Estimated by a model fitted to DFT

Q: What does ML-estimated HSE give for C_{O}–Li_{i} in theta-Al2O3?
A: The binding energy Eb for C_{O}⁴⁺ + Li_{i}⁺ -> (C_{O}–Li_{i})⁵⁺ (energy released on pairing) is -1.67 eV.

Task: estimate the ML-HSE result for Mg on Si's site next to Ru on C's site in 4H-SiC (P63mc).
Answer: binding energy Eb for Mg_{Si}⁰ + Ru_{C}³⁺ -> (Mg_{Si}–Ru_{C})³⁺ (energy released on pairing) 3.11 eV

Q: What does ML-HSE give for Ti_{Hf}–Fe_{i} in ordered Hf0.5Zr0.5O2 (Pc) (ordered alloy)?
A: The binding energy Eb for Ti_{Hf}⁻ + Fe_{i}⁰ -> (Ti_{Hf}–Fe_{i})⁻ (energy released on pairing) is 0.35 eV.

Q: What does estimated HSE give for O_{N}–P_{Ga} in hexagonal GaN?
A: The binding energy Eb for O_{N}⁺ + P_{Ga}²⁺ -> (O_{N}–P_{Ga})³⁺ (energy released on pairing) is -1.45 eV.

Q: What does ML-predicted HSE give for V_{Hf}–Cu_{i} in m-HfO2?
A: The binding energy Eb for V_{Hf}⁻ + Cu_{i}²⁺ -> (V_{Hf}–Cu_{i})⁺ (energy released on pairing) is 2.9 eV.

Q: What does surrogate HSE give for Be_{Hf}–P_{Si} in hafnon (HfSiO4)?
A: The binding energy Eb for Be_{Hf}²⁻ + P_{Si}³⁻ -> (Be_{Hf}–P_{Si})⁵⁻ (energy released on pairing) is -0.93 eV.

Task: estimate the ML-estimated HSE result for Ga_{O}–Hf_{Si} in α-quartz SiO2.
Answer: binding energy Eb for neutral defects (energy released on pairing) 0.69 eV

Q: What does surrogate HSE give for Mg_{Ge}–S_{Ge} in Ge-I?
A: The binding energy Eb for Fermi level in the middle of the gap (energy released on pairing) is 1.88 eV.